Machine-learning estimates, not calculations

Task: estimate the ML-predicted HSE06 result for As on Ga's site next to Hf on Ga's site in zinc-blende GaAs (F-43m).
Answer: binding energy Eb (neutral pair from neutral constituents, > 0 is attractive) 0.23 eV

Task: estimate the ML-predicted HSE06 result for O on N's site next to Ta on Ga's site in wurtzite GaN (P63mc).
Answer: binding energy Eb (O_N[1+] + Ta_Ga[2+] -> (O_N–Ta_Ga)[3+], > 0 is attractive) -1.3 eV

Task: estimate the estimated HSE06 result for the S-C pair (S_O–C_i) in baddeleyite-type HfO2.
Answer: binding energy Eb (S_O[2+] + C_i[4+] -> (S_O–C_i)[6+], > 0 is attractive) -0.99 eV

Q: What does estimated HSE06 give for the C-Ni pair (C_N–Ni_i) in w-AlN (remark: shallow levels aren't counted)?
A: The (2+/1+) CTL above the VBM is 0.47 eV.